| crystal | space group | system | method | remark | result |
|---|---|---|---|---|---|
| diindium trisulfide | I4<sub>1</sub>/amd | substitutional O impurity at the S site, in the growth that favours it most | ML-r²SCAN with HSE06 band edges | further charges may be stable | defect formation energy E^f for a mid-gap Fermi level 0.54 eV |
| CuVTe<sub>2</sub> | P2<sub>1</sub>/m | - | ML-r²SCAN+rVV10 | - | bare plasma frequency ω<sub>pl</sub> 1.15 eV |
| MgTaO4 | I41md | (100) surface | ML-r²SCAN | - | IP 7.07 eV |
| zinc monosulfide | P6<sub>3</sub>mc | interstitial Zn diffusion, ion charge: 2, path: the easiest | ML-r²SCAN on a learned potential's paths | - | barrier height for migration 0.57 eV |
| NiIr | Fd-3m | - | ML-r²SCAN | - | bulk modulus K 289 GPa |
| ZrOs/AlP(001) stack | - | - | ML-r²SCAN | - | interface energy 0.87 J/m^2 |
| 67GeO<sub>2</sub>·24HfO<sub>2</sub>·5TeO<sub>2</sub>·4ZrO<sub>2</sub> glass | - | - | ML-r²SCAN+rVV10 | a learned potential made the glass | formation energy per atom (E<sub>form</sub>) -2.22 eV/atom |
| Fm-3m Pt(111) on F-43m Li2AgSb(110) | - | - | ML-r²SCAN+rVV10 | this method failed a lab check | work per unit area to separate the interface into two free surfaces 2.55 J/m^2 |